Estimates for ideal, clean interfaces

film of Cmcm Ta3N5(110) on P4mm BaTiO3(110)
functional: ML-estimated r2SCAN+rVV10
ideal work of separation (W_sep): 1.63 J/m²